Values estimated by a neural network for possibly hypothetical materials (not calculations):

ML-r2SCAN+rVV10 run on amorphous LaOxNy (O:N = 52:48) (remark: a learned potential made the glass) finished: per-atom formation energy = -2.45 eV/atom
ML-r²SCAN run on amorphous Ca₀.₆₃Zr₀.₃₇ (remark: a learned potential made the glass) finished: per-atom formation energy = 0.21 eV/atom
ML-r²SCAN run on Al₄Ga₃AuBa₂ (P4̄m2) finished: heat of formation = -0.46 eV/atom
ML-HSE run on SrLu2O2(P2O7)2 (P21/c), (100) surface, from the bulk band edges finished: IP = 8.96 eV
ML-HSE06 with spin–orbit coupling run on GaAs/In0.5Ga0.5P0.75Sb0.25 on GaAs(001) (remark: this method failed a lab check) finished: valence band discontinuity ΔEv (positive if higher in GaAs) = -0.23 eV
ML-r²SCAN run on Na impurity in Rh at T = 550 K finished: segregation free energy at grain boundaries (ΔF_seg) = -0.76 eV
ML-r²SCAN run on K2AlP (Fmmm) finished: shear elastic modulus = 8.1 GPa
ML-r²SCAN run on (301̄) Ta₂Fe₂Li₂O₉ surface (C2) finished: surface energy per unit area = 1.04 J/m2
ML-r²SCAN run on MnSi₃/a-HfSiO₄ interface (remark: a learned potential made the glass; this method failed a lab check) finished: gate electrode EWF = 4.35 eV
ML-r²SCAN run on AlIn₃P₄ (Cm) finished: me* = 0.133 mₑ
ML-DD-RSH-CAM run on Zn₃Sr₂As₂P₆ (P4̄3m), P-site Si (remark: further charges may be stable) finished: (−/0) acceptor level above the valence band = 0.18 eV
ML-r2SCAN+rVV10 with HSE06 band edges run on monolayer MoSSe (S side down) contacted by Rh(111) (remark: this method failed a lab check) finished: ΦBn = 0.74 eV
ML-DD-RSH-CAM run on Sr₃NF₃ (P2₁/m), N-site O (remark: further charges may be stable) finished: (0/+) donor level above the valence band = 3.79 eV
ML-r2SCAN+rVV10 run on (101̄0) MoVKN₄ surface (P6₃) finished: surface energy per unit area = 1.36 J/m2
ML-r²SCAN run on AuAgSb₂Te₄ (C2/c) finished: bulk modulus B = 36.3 GPa
ML-r2SCAN+rVV10 with HSE06 band edges run on TiH₂(101)/MgO(100) (remark: this method failed a lab check) finished: ΦBn = 3.03 eV
ML-r2SCAN with HSE06 band edges run on SeO₂ (Cm), Li interstitial, Δμ at the growth limit of lowest defect ΔHf (remark: further charges may be stable) finished: defect formation enthalpy with the Fermi energy at midgap = 1.20 eV
ML-HSE run on (110) Sn₂HfO₆ surface (Cmmm), from the bulk band edges finished: IP = 8.90 eV
ML-r2SCAN with hybrid band edges run on a-Ga₀.₉Sr₀.₁O₁.₄₅/GaAs insulator-semiconductor interface (remark: a learned potential made the glass; this method failed a lab check) finished: electron injection barrier = 0.10 eV
ML-r²SCAN run on Pd₂CoSc₈ (R3) finished: bulk modulus B = 76 GPa
ML-r2SCAN with hybrid band edges run on a-Hf₀.₈Sc₀.₂O₁.₃₈N₀.₃₅/Si insulator-semiconductor interface (remark: a learned potential made the glass; this method failed a lab check) finished: electron injection barrier = 1.18 eV
ML-r²SCAN run on K₂CuSO₄Cl₂ (P1̄) finished: heat of formation = -1.65 eV/atom
ML-r2SCAN+rVV10 with HSE06 band edges run on KYS₂(0001) on a Ge(111) substrate finished: valence band discontinuity ΔEv (positive if higher in KYS₂) = -0.48 eV
ML-r²SCAN run on Rb2Zn2TeO6 (C2/m) finished: effective mass of a hole (m*h) = 4.7 mₑ